# A fitted model's guesses for known or invented materials (not simulated directly)

ML-r2SCAN+rVV10 run on SrY2S4 (Pnma) finished: effective mass of electrons = 0.56 m_e